{"compound": "AuLa2Ca", "space_group": "P4mm", "method": "ML-r²SCAN", "bulk modulus [GPa]": 34}
{"compound": "Bi3Li5P2Se10", "space_group": "P1", "method": "ML-r²SCAN+rVV10", "bulk modulus [GPa]": 30}
{"compound": "ScCo8Sb7Ru", "space_group": "P6/mmm", "method": "ML-r²SCAN", "bulk modulus [GPa]": 143}
{"compound": "C13H18N4O2S", "space_group": "P-1", "method": "ML-r²SCAN+rVV10", "bulk modulus [GPa]": 13}
{"compound": "Ta4ZnGeN2", "space_group": "P-6m2", "method": "ML-r²SCAN", "bulk modulus [GPa]": 223}
{"compound": "TaRbS5", "space_group": "P2_1/c", "method": "ML-r²SCAN", "bulk modulus [GPa]": 18}
{"compound": "Ta2Ti4Al3SbO20", "space_group": "Pnc2", "method": "ML-r²SCAN", "bulk modulus [GPa]": 216}
{"compound": "Ni3Rb4K2H12", "space_group": "R3", "method": "ML-r²SCAN", "bulk modulus [GPa]": 18}
{"compound": "Zr2ScN", "space_group": "P6_3/mmc", "method": "ML-r²SCAN", "bulk modulus [GPa]": 116}
{"compound": "MnPb5Br4", "space_group": "I4/m", "method": "ML-r²SCAN", "bulk modulus [GPa]": 25}
{"compound": "SiPbFe2O6", "space_group": "R3", "method": "ML-r²SCAN+U", "bulk modulus [GPa]": 137}
{"compound": "Al9Si2O19B", "space_group": "Cm", "method": "ML-r²SCAN", "bulk modulus [GPa]": 168}